Q: What does ML-r2SCAN give for C12H14Cl2O5S (space group P-1)?
A: The highest LO frequency of the IR-active modes is 3358 cm^-1.

Q: What does ML-r2SCAN give for Sr2PtSnO6 (space group I4/m)?
A: The highest LO frequency of the IR-active modes is 724 cm^-1.

Q: What does ML-r2SCAN+rVV10 and r2SCAN give for Rb3Bi2Cl9 (space group P-3m1)?
A: The highest LO frequency of the IR-active modes is 285 cm^-1.

Q: What does ML-r2SCAN give for MnIn2O4 (space group Cmce)?
A: The highest LO frequency of the IR-active modes is 624 cm^-1.

Q: What does ML-r2SCAN and HSE06 give for Al3NbO6 (space group P-1)?
A: The highest LO frequency of the IR-active modes is 906 cm^-1.

Task: estimate the ML-r2SCAN result for Ca3Mo2N6 (space group Imm2).
Answer: highest LO frequency of the IR-active modes 931 cm^-1

Q: What does ML-r2SCAN give for melilite-type Ca2MgGe2O7?
A: The highest LO frequency of the IR-active modes is 893 cm^-1.

Task: estimate the ML-r2SCAN and r2SCAN+rVV10 result for Rb2LiLaCl6 (space group Fm-3m).
Answer: highest LO frequency of the IR-active modes 326 cm^-1

Task: estimate the ML-r2SCAN result for Ba4ZnCuO6 (space group Cmcm).
Answer: highest LO frequency of the IR-active modes 602 cm^-1

Task: estimate the ML-r2SCAN result for La2MgO4 (space group C2/m).
Answer: highest LO frequency of the IR-active modes 679 cm^-1

Q: What does ML-r2SCAN give for SrScInO4 (space group P21)?
A: The highest LO frequency of the IR-active modes is 703 cm^-1.

Task: estimate the ML-r2SCAN result for Ga3YP4 (space group I-42m).
Answer: highest LO frequency of the IR-active modes 386 cm^-1

Task: estimate the ML-r2SCAN result for Th3Se4S2 (space group Fm-3m).
Answer: highest LO frequency of the IR-active modes 296 cm^-1

Q: What does ML-r2SCAN give for NaDyO2 (space group P2_1/c)?
A: The highest LO frequency of the IR-active modes is 591 cm^-1.

Task: estimate the ML-r2SCAN and r2SCAN+rVV10 result for ZrInCu3GeS6 (space group P2_12_12_1).
Answer: highest LO frequency of the IR-active modes 407 cm^-1

Task: estimate the ML-r2SCAN result for Sr6MgSn(BO3)6 (space group R-3).
Answer: highest LO frequency of the IR-active modes 1376 cm^-1